Estimates, from a fitted model

Columns: ML-estimated band gap E_g [electron volts]; ML-estimated formation enthalpy [eV/at.]
Ge<sub>2.4</sub>Si<sub>0.6</sub>Y<sub>3</sub>O<sub>10.5</sub> is 5.6 -3.1
K<sub>4</sub>Nb<sub>2</sub>Se<sub>11</sub> is 1.8 -0.9
Ca<sub>3</sub>Mn<sub>1.78</sub>Ru<sub>0.22</sub>O<sub>7</sub> is 1.2 -2.7
Na0.2Ag0.8GdSe2 is 1.7 -1.4
ZnH<sub>6</sub>Cl<sub>1.5</sub>I<sub>0.5</sub>O<sub>3</sub> is 5.3 -1.1
AgMo<sub>2</sub>AuO<sub>8</sub> is 2.4 -1.3
Mn2P3F is 0.9 -0.9
Cd<sub>3</sub>As<sub>1.37</sub>P<sub>0.63</sub> is 0.19 -0.16